Predictions of a model fitted to DFT for known or invented materials:

[an ML model of a learned potential] a-Al0.52Y0.38Ta0.1O1.6: density = 4.59 g/cm³